Surrogate-model predictions

Re(0001) on Si2N2O(110) (sinoite structure) | ML-predicted r2SCAN+rVV10 (remark: this method failed its lab check) | interfacial cleavage energy: 2.3 J m-2
InGaN2(100) [wurtzite (11-20)] covered by Pt(110) | ML-predicted r2SCAN+rVV10 (remark: this method failed a lab check: work of separation) | work of separation (WoS): 2.8 J m-2
Rb2HgO2(001) covered by MoN(10-10) | ML-predicted r2SCAN+rVV10 (remark: this method failed a lab check: work of separation) | work of separation (WoS): 0.3 J m-2
MnTiO3(0001) covered by Zn(0001) | ML-predicted r2SCAN+rVV10 (remark: this method failed a lab check: work of separation) | work of separation (WoS): 1.2 J m-2
Hf(0001) on NiSi2(110) (fluorite structure) | ML-predicted r2SCAN+rVV10 (remark: this method has passed no lab check, and failed one on pairs that react) | interfacial cleavage energy: 4 J m-2
PbBr2(001) covered by hexagonal YSi2(10-10) | ML-predicted r2SCAN+rVV10 (remark: this method failed a lab check: work of separation) | work of separation (WoS): 0.4 J m-2
YB12(100) covered by MgPd(110) | ML-predicted r2SCAN+rVV10 | work of separation (WoS): 2.6 J m-2
Al4C3(0001) covered by hexagonal YSi2(10-10) | ML-predicted r2SCAN+rVV10 (remark: this method failed a lab check: work of separation) | work of separation (WoS): 1.1 J m-2
Cr2AlC(0001) covered by NbP(103) | ML-predicted r2SCAN+rVV10 | work of separation (WoS): 4.4 J m-2
Al4C3(0001) covered by HfIr3(100) | ML-predicted r2SCAN+rVV10 (remark: this method failed a lab check: work of separation) | work of separation (WoS): 3.3 J m-2
RbTmO2(10-14) covered by Nb4AlC3(0001) | ML-predicted r2SCAN+rVV10 (remark: this method failed a lab check: work of separation) | work of separation (WoS): 1.4 J m-2
Mo3Ge(100) covered by HfH2(112) | ML-predicted r2SCAN+rVV10 | work of separation (WoS): 4.1 J m-2